These calculated values have been blurred a little, so none is exact

Calculations on a pair made of a vacancy on the oxygen sublattice and a vacancy on the oxygen sublattice in rutile germanium dioxide with approximate HSE06 yield a binding energy (positive if they attract) (between neutral defects) of 1.19 eV.